Machine-learning estimates, not calculations

[estimated r2SCAN+rVV10] R32 Ni3Se2(01-12)/Im-3m Fe(100) stack: work of separation W_sep = 2.43 J/m^2
[estimated r2SCAN+rVV10] Pm-3m YPd3(110)/R-3 CaSnO3(10-14) stack (remark: this method failed a lab check: work of separation): work of separation W_sep = 2.04 J/m^2